Estimates, from a fitted model

# ML-estimated bulk modulus K [gigapascals]; ML-estimated atomic volume Ω [Å³ per atom]; ML-estimated highest optical phonon frequency [THz]; ML-estimated elastic modulus E [GPa]
V2InHgRh2 = 160 16.0 8.26 156
BaK2H8Se2O12 = 25 12.9 68.2 29.6
CdSnSb2 = 48 34 5.71 48.3
Fe4Si2O7(OH)2 = 100 10.5 59.4 116
Ru$_{3}$ZnLa$_{3}$ = 80 23 7.56 67
tetragonal BaO$_{7}$Sc$_{2}$Tm$_{2}$ (No. 136) = 150 13.5 21.4 202
P$_{2}$B$_{13}$ = 190 8.7 31.5 455
As$_{4}$INO$_{6}$F$_{4}$ = 21 16.6 37.6 27.2
trigonal Mg$_{0.99}$H$_{2}$Ni$_{0.01}$O$_{2}$ (No. 164) = 41 8.2 121 90
Ce$_{2}$Dy = 25 33 4.78 37.4
Eu6I12Ir = 21 39 4.31 27.2
ScP$_{12}$ = 38 19.8 16.3 74
Ta$_{0.69}$W$_{0.31}$ = 230 17.3 5.82 225
Mg$_{0.7215}$Sc$_{0.098}$Cu$_{0.2405}$Si$_{0.94}$O$_{2.989}$ = 130 11.1 32.6 172
Er$_{2}$Ca$_{3}$P$_{4}$ = 65 24 9.75 102
Te$_{0.86}$Se$_{0.14}$ = 20 33 4.98 40.9